Machine-learning estimates, not calculations

crystal, space group, system, method, remark, result
monoclinic HfO2, P21/c, complex formed by the Ni interstitial and S at the O position, ML-predicted HSE06, shallow levels aren't counted, (−/2−) thermodynamic transition level above the valence band edge 5.35 eV
α-quartz GeO2, P3121, complex formed by Mo at the Ge position and Ca at the Ge position, ML-estimated HSE06, shallow levels aren't counted, (0/−) thermodynamic transition level above the valence band edge 4.03 eV
Si2N2O, Cmc21, complex formed by a Si vacancy and an O-on-Si antisite defect, ML-estimated HSE06, shallow levels aren't counted, (+/0) thermodynamic transition level above the valence band edge 1.72 eV
ceria (CeO2), -, complex formed by C at the Ce position and As at the O position, ML-estimated HSE06, shallow levels aren't counted, (3+/+) thermodynamic transition level above the valence band edge 2.07 eV
wurtzite GaN, P63mc, complex formed by W at the Ga position and S at the N position, ML-predicted HSE06, shallow levels aren't counted, (+/0) thermodynamic transition level above the valence band edge 3.12 eV
B1 MgO, -, complex formed by the K interstitial and Y at the Mg position, ML-estimated HSE06, shallow levels aren't counted, (2+/+) thermodynamic transition level above the valence band edge 5.94 eV
ZB InP, -, complex formed by the F interstitial and Mg at the In position, surrogate HSE06, shallow levels aren't counted, (0/2−) thermodynamic transition level above the valence band edge 0.8 eV
bixbyite In2O3, -, complex formed by Ca at the In position and Be at the In position, ML-HSE06, shallow levels aren't counted, (−/2−) thermodynamic transition level above the valence band edge 1.78 eV
3C-GaP, -, complex formed by the N interstitial and the Be interstitial, surrogate HSE06, shallow levels aren't counted, (+/−) thermodynamic transition level above the valence band edge 1.85 eV
3C-SiC, F-43m, Pt on C's site next to Ti on C's site, ML-predicted HSE06, shallow levels aren't counted, (4+/3+) thermodynamic transition level above the valence band edge 0.08 eV
α-Al2O3, -, complex formed by the Mn interstitial and Fe at the Al position, ML-HSE06, shallow levels aren't counted, (3+/2+) thermodynamic transition level above the valence band edge 1.39 eV
monoclinic Ga2O3, -, complex formed by a Ga vacancy and Se at the O position, ML-HSE06, shallow levels aren't counted, (0/−) thermodynamic transition level above the valence band edge 2.63 eV
c-BN, -, complex formed by Mn at the B position and Fe at the B position, ML-HSE06, shallow levels aren't counted, (2+/+) thermodynamic transition level above the valence band edge 0.44 eV
diamond cubic Si, Fd-3m, vacancy of Si next to interstitial Cr, ML-estimated HSE06, shallow levels aren't counted, (0/−) thermodynamic transition level above the valence band edge 0.75 eV
2H-WS2, P63/mmc, Re on W's site next to Se on S's site, ML-HSE06, shallow levels aren't counted, (0/−) thermodynamic transition level above the valence band edge 1.5 eV
wurtzite ZnO, -, complex formed by the H interstitial and B at the Zn position, ML-HSE06, shallow levels aren't counted, (2+/0) thermodynamic transition level above the valence band edge 2.52 eV
cubic Sc2O3, Ia-3, complex formed by Ga at the Sc position and F at the O position, ML-predicted HSE06, shallow levels aren't counted, (+/−) thermodynamic transition level above the valence band edge 4.83 eV
ordered Hf0.5Zr0.5O2, Pc, "complex formed by Si at the Zr position and La at the Hf position, ordered alloy phase", estimated HSE06, shallow levels aren't counted, (2+/+) thermodynamic transition level above the valence band edge 0.47 eV
monoclinic ZrO2, P21/c, complex formed by the Mn interstitial and a Zr vacancy, ML-HSE06, shallow levels aren't counted, (2−/3−) thermodynamic transition level above the valence band edge 3.91 eV
ZrSiO4, I41/amd, complex formed by the Co interstitial and Lu at the Zr position, surrogate HSE06, shallow levels aren't counted, (+/0) thermodynamic transition level above the valence band edge 3.29 eV
beta-Si3N4, P63/m, complex formed by O at the N position and Na at the Si position, estimated HSE06, shallow levels aren't counted, (0/−) thermodynamic transition level above the valence band edge 1.5 eV
quartz (SiO2), P3221, complex formed by the O self-interstitial and the K interstitial, ML-HSE06, shallow levels aren't counted, (+/0) thermodynamic transition level above the valence band edge 2.78 eV
bixbyite Y2O3, -, complex formed by the K interstitial and the H interstitial, ML-predicted HSE06, shallow levels aren't counted, (2+/0) thermodynamic transition level above the valence band edge 3.17 eV
w-AlN, -, complex formed by the Be interstitial and Y at the Al position, surrogate HSE06, shallow levels aren't counted, (2+/0) thermodynamic transition level above the valence band edge 3.84 eV
InGaZnO4, P2/m, "complex formed by a Zn vacancy and Ba at the Ga position, ordered alloy phase", ML-predicted HSE06, shallow levels aren't counted, (−/2−) thermodynamic transition level above the valence band edge 1.87 eV
cassiterite (SnO2), -, complex formed by the Ni interstitial and Be at the Sn position, ML-HSE06, shallow levels aren't counted, (+/0) thermodynamic transition level above the valence band edge 1.07 eV
cuprite (Cu2O), -, complex formed by Ge at the Cu position and F at the O position, surrogate HSE06, shallow levels aren't counted, (+/0) thermodynamic transition level above the valence band edge 0.18 eV
zircon-type HfSiO4, -, complex formed by the Mn interstitial and the Cu interstitial, estimated HSE06, shallow levels aren't counted, (+/0) thermodynamic transition level above the valence band edge 5 eV
molybdenite (MoS2), P63/mmc, complex formed by Sr at the Mo position and Nb at the Mo position, estimated HSE06, shallow levels aren't counted, (2−/3−) thermodynamic transition level above the valence band edge 1.23 eV
CuAu-type In0.5Ga0.5As, -, "complex formed by the N interstitial and the Ga self-interstitial, ordered alloy phase", surrogate HSE06, shallow levels aren't counted, (2+/0) thermodynamic transition level above the valence band edge 0.35 eV